Estimates only: a machine-learned model predicted what each named method would give, and no value below is a calculation or measurement. Some random noise has been added.

The ML-predicted DFT-HSE06 result for the binding energy (positive if they attract) (between neutral defects) of the V(Ce)–As(Ce) pair in ceria (cerium dioxide) is 2.2 eV.
Based on ML-predicted DFT-HSE06, the binding energy of the complex (energy released on pairing) for neutral defects for the O<sub>Te</sub>-C<sub>i</sub> associate in zinc-blende ZnTe is estimated at 2.6 eV.
Property: binding energy of the complex for neutral pair from neutral constituents (energy released on pairing); system: interstitial Al next to interstitial Fe in rutile SnO2 (P42/mnm); ML-predicted DFT-HSE06 value: -1.1 eV.
For F on Se's site next to Ru on Zn's site in zinc-blende ZnSe (F-43m), the ML-predicted DFT-HSE06 association energy for neutral pair from neutral constituents (positive = bound) is 0.97 eV.
Entry for the Sb_O–P_O complex in bromellite (beryllia): ML-predicted DFT-HSE06 binding energy (positive if they attract) (between neutral defects) = 2.5 eV.
The ML-predicted DFT-HSE06 functional places the pair binding energy (positive if bound) for neutral pair from neutral constituents for vanadium on Cu's site next to interstitial Cu in Cu2O (Pn-3m) at 0.97 eV.
ML-predicted DFT-HSE06 binding energy of the complex for neutral pair from neutral constituents (positive = bound) for Ta at an interstitial site next to the Ti self-interstitial in tetragonal strontium titanium trioxide (I4/mcm): 1.3 eV.
ML-predicted DFT-HSE06 puts the E<sub>b</sub> for neutral defects (> 0 is attractive) for N on O's site next to S on O's site in α-quartz SiO2 (P3221) at 0.4 eV.
Modelling a defect pair of As at the Sn position and a Nb interstitial in α-SnO with ML-predicted DFT-HSE06, one finds that the complex binding energy (neutral defects, positive = bound) is 0.4 eV.
